## monoclinic Tm6GaPS10 in P2_1/c, 300 K
ML-r²SCAN results
monoisotopic lattice thermal conductivity: 1.12 W m⁻¹ K⁻¹

## tetragonal MgBeSe2 in P4/ncc, 300 K
ML-r²SCAN+rVV10 results
monoisotopic lattice thermal conductivity: 13.0 W m⁻¹ K⁻¹